Formula  Symmetry  Case  Functional  Median free path (heat carriers) [nm]
SrGeBr  #166  T = 300 K  ML-r²SCAN  25.1
CsInZnTe3  Cmcm  at 300 K  ML-r²SCAN+rVV10  8.7
ordered AlSb₀.₅As₀.₅  #115  T = 300 K  ML-r²SCAN+rVV10  287
Cu2CdGeS4  I-42m  at 300 K  ML-r²SCAN  130